Surrogate-model predictions

At the surrogate HSE06 level, In on Ga's site next to Se on N's site in wurtzite GaN [P63mc] shows a pairing energy for neutral pair from neutral constituents (positive = bound) of -0.19 eV.
At the ML-HSE06 level, a substitutional Ga impurity adjacent to interstitial O in Ge (germanium) shows a pairing energy for (Ga_{Ge}–O_{i})′ formed from Ga_{Ge}′ + O_{i}^{×} (positive = bound) of 0.12 eV.
At the ML-HSE06 level, an In-on-Hf substitution adjacent to an Y-on-Hf substitution in baddeleyite-type hafnium(IV) oxide shows a pairing energy for (In_{Hf}–Y_{Hf})′′ formed from In_{Hf}′ + Y_{Hf}′ (positive = bound) of -0.15 eV.
According to ML-estimated HSE06, an As-on-Al substitution adjacent to a Sn-on-Al substitution in α-aluminum(III) oxide has a pairing energy for neutral pair from neutral constituents (positive = bound) of 0.58 eV.